ML estimates for possibly hypothetical materials:

Q: What does ML-r2SCAN meta-GGA give for the Nb<sub>2</sub>WB<sub>2</sub> (100) surface [Fmm2]?
A: The hydrogen adsorption energy calculated with the r²SCAN functional is -1.20 eV.

Q: What does ML-r2SCAN meta-GGA give for the (0001) surface of Ni3PdIn4 [P-6m2]?
A: The hydrogen adsorption energy calculated with the r²SCAN functional is -0.65 eV.